ML-r2SCAN with hybrid band edges predicts that a-La0.7Ca0.3O1.35 on top of SiGe (remark: a learned potential made the glass; this method failed a lab check) has a conduction band offset (CBO, La0.7Ca0.3O1.35 relative to SiGe) of 2.0 eV.

ML-r2SCAN with hybrid band edges predicts that a-Sc2Ti2O7 on top of GaN (remark: a learned potential made the glass; this method failed a lab check) has a conduction band offset (CBO, Sc2Ti2O7 relative to GaN) of 1.0 eV.

ML-r2SCAN with hybrid band edges gives a-Ti0.6Nb0.4O2.2 on top of 4H-SiC (remark: a learned potential made the glass; this method failed a lab check) a conduction band offset (CBO, Ti0.6Nb0.4O2.2 relative to 4H-SiC) of -0.3 eV.

ML-r2SCAN with hybrid band edges gives a-Y0.6Lu0.4O1.5 on top of GaN (remark: a learned potential made the glass; this method failed a lab check) a conduction band offset (CBO, Y0.6Lu0.4O1.5 relative to GaN) of 1.3 eV.